{"compound": "MnZn2Pt5Au5", "space_group": "C2", "method": "ML-r2SCAN", "Drude plasma frequency [eV]": 4.50}